{"formula": "BeMg4Si5F30", "sg": "P-1", "xc": "ML-r2SCAN", "electron m* (∥ c) [m0]": 0.6}
{"formula": "RbV3O12Te2", "sg": "Pbcm", "xc": "ML-r2SCAN", "electron m* (∥ c) [m0]": 5}
{"formula": "RhScO3", "sg": "Pnma", "xc": "ML-r2SCAN", "electron m* (∥ c) [m0]": 2.3}
{"formula": "Bi10S19", "sg": "P42/n", "xc": "ML-r2SCAN", "electron m* (∥ c) [m0]": 0.7}
{"formula": "MnCaOS", "sg": "P6_3mc", "xc": "ML-r2SCAN", "electron m* (∥ c) [m0]": 4}
{"formula": "Ra2PF", "sg": "R-3m", "xc": "ML-r2SCAN+rVV10", "electron m* (∥ c) [m0]": 0.4}
{"formula": "Si6Cl5FP2O4", "sg": "Pc", "xc": "ML-r2SCAN+rVV10", "electron m* (∥ c) [m0]": 2.4}
{"formula": "scandium orthoniobate", "sg": "Pnc2", "xc": "ML-r2SCAN", "electron m* (∥ c) [m0]": 2.5}
{"formula": "lithium hexahydroaluminate", "sg": "R-3", "xc": "ML-r2SCAN+rVV10", "electron m* (∥ c) [m0]": 0.7}
{"formula": "Rb2Zn6Ga3Ag5F28", "sg": "Cc", "xc": "ML-r2SCAN", "electron m* (∥ c) [m0]": 0.6}
{"formula": "AlScCaS4", "sg": "Imma", "xc": "ML-r2SCAN", "electron m* (∥ c) [m0]": 0.5}
{"formula": "La2Cd2AsPO2", "sg": "P4mm", "xc": "ML-r2SCAN", "electron m* (∥ c) [m0]": 0.9}
{"formula": "SnGaSr2N3", "sg": "Pnma", "xc": "ML-r2SCAN", "electron m* (∥ c) [m0]": 1.1}
{"formula": "AuKS2", "sg": "P4/mbm", "xc": "ML-r2SCAN+rVV10", "electron m* (∥ c) [m0]": 0.27}
{"formula": "CoNb6Cs2Br18", "sg": "R-3", "xc": "ML-r2SCAN+U", "electron m* (∥ c) [m0]": 14}
{"formula": "MnTaSbO6", "sg": "P21212", "xc": "ML-r2SCAN+U", "electron m* (∥ c) [m0]": 0.7}
{"formula": "Bi4Ge5HO17B", "sg": "P1", "xc": "ML-r2SCAN", "electron m* (∥ c) [m0]": 0.9}
{"formula": "SrBa2Na3As2N", "sg": "P-1", "xc": "ML-r2SCAN+rVV10", "electron m* (∥ c) [m0]": 0.4}
{"formula": "TiBaSi2O7", "sg": "P4bm", "xc": "ML-r2SCAN", "electron m* (∥ c) [m0]": 12}
{"formula": "BiZn2NaO4", "sg": "Pmn2_1", "xc": "ML-r2SCAN", "electron m* (∥ c) [m0]": 0.7}
{"formula": "ZnCaSe2", "sg": "R-3m", "xc": "ML-r2SCAN", "electron m* (∥ c) [m0]": 0.27}
{"formula": "Au2Cd2ZrBa4Br18", "sg": "P-1", "xc": "ML-r2SCAN", "electron m* (∥ c) [m0]": 2.1}
{"formula": "BeFr2KH5", "sg": "I4/mcm", "xc": "ML-r2SCAN", "electron m* (∥ c) [m0]": 0.6}
{"formula": "TiCd2MnO6", "sg": "R3", "xc": "ML-r2SCAN+U", "electron m* (∥ c) [m0]": 1.9}